Properties predicted by machine learning for known or invented materials (not first-principles results):

[ML-r²SCAN+rVV10] TaN(10-10) (P-6m2) on orthorhombic MgNb2O6(010) (remark: this method failed a lab check): interface separation energy = 1.34 J m⁻²
[ML-HSE] BeCrPa2O8 (P4/mbm): predicted VBM–CBM gap = 2.17 eV
[ML-r²SCAN] Ca2Te3O8 (C2/c): hole eff. mass = 5.1 m₀
[ML-r²SCAN] Mo3Si contact to diamond(110): energy per unit interface area = 4.15 J m⁻²